At the ML-r2SCAN+rVV10 with HSE06 band edges level, the eulytine-type Bi4Ge3O12(100)/orthorhombic Ag2SO4(011) heterointerface shows a VBM of Bi4Ge3O12 relative to Ag2SO4 of -0.76 eV.
According to ML-r2SCAN, tetragonal Ba2Ir4Sn3Ge in P-4m2, tetragonal has a heat of formation of -0.50 eV per atom.